ML-r²SCAN+rVV10 predicts that Sb (0001) in contact with orthorhombic perovskite-type LaGaO3 (100) (remark: this method failed a lab check) has a work of separation of 0.42 J/m².
ML-HSE predicts that triclinic Ca3Cs9AsCl9F10 (P-1) has a predicted band gap of 1.83 eV.